{"compound": "monoclinic Bi3Ge2La6Te", "space_group": "C2/m", "method": "ML-r2SCAN+rVV10", "interband imaginary permittivity ε″ at 2 eV": 7.8}
{"compound": "orthorhombic Ag4ScSn2", "space_group": "Cmmm", "method": "ML-r2SCAN", "interband imaginary permittivity ε″ at 2 eV": 17.9}
{"compound": "rhombohedral GaGeNSiTa4", "space_group": "R3m", "method": "ML-r2SCAN", "interband imaginary permittivity ε″ at 2 eV": 24.2}
{"compound": "rhombohedral SbSe3Te3Y8", "space_group": "R-3m", "method": "ML-r2SCAN", "interband imaginary permittivity ε″ at 2 eV": 6.7}
{"compound": "SrNbAgSn", "space_group": "P4/nmm", "method": "ML-r2SCAN", "interband imaginary permittivity ε″ at 2 eV": 16.8}
{"compound": "orthorhombic BaCu10Sc", "space_group": "Pmmm", "method": "ML-r2SCAN", "interband imaginary permittivity ε″ at 2 eV": 10.8}
{"compound": "orthorhombic Ba3Bi4Ga4", "space_group": "Immm", "method": "ML-r2SCAN+rVV10", "interband imaginary permittivity ε″ at 2 eV": 18.9}
{"compound": "orthorhombic AgGa6In", "space_group": "Pmm2", "method": "ML-r2SCAN", "interband imaginary permittivity ε″ at 2 eV": 30.6}
{"compound": "Li2HoTa2O7", "space_group": "I4/mmm", "method": "ML-r2SCAN", "interband imaginary permittivity ε″ at 2 eV": 0.461}
{"compound": "orthorhombic CaCu3Ir2Ni3", "space_group": "Cccm", "method": "ML-r2SCAN", "interband imaginary permittivity ε″ at 2 eV": 22.6}
{"compound": "orthorhombic Ga3Ni5Si2", "space_group": "Cmcm", "method": "ML-r2SCAN", "interband imaginary permittivity ε″ at 2 eV": 13.6}
{"compound": "monoclinic Au3Mg9Sr", "space_group": "C2/m", "method": "ML-r2SCAN", "interband imaginary permittivity ε″ at 2 eV": 11.9}
{"compound": "rhombohedral Mn4N2PZn", "space_group": "R3", "method": "ML-r2SCAN", "interband imaginary permittivity ε″ at 2 eV": 18.2}
{"compound": "monoclinic Ge5Te6", "space_group": "C2/m", "method": "ML-r2SCAN", "interband imaginary permittivity ε″ at 2 eV": 42.8}
{"compound": "Zr4TiMn3Ru2Au6", "space_group": "P4/mmm", "method": "ML-r2SCAN", "interband imaginary permittivity ε″ at 2 eV": 20.4}
{"compound": "orthorhombic IrPtZr2", "space_group": "Amm2", "method": "ML-r2SCAN", "interband imaginary permittivity ε″ at 2 eV": 20.0}